Neural-network predictions for real and hypothetical materials (not first-principles results):

ML-r²SCAN with HSE06 band edges gives a Mn_Mg center in Mg₂OS [P3m1] (in the growth regime where the defect forms most readily) (remark: further charges may be stable) a formation energy with Fermi level at valence band top (charge 0) of 0.00 eV.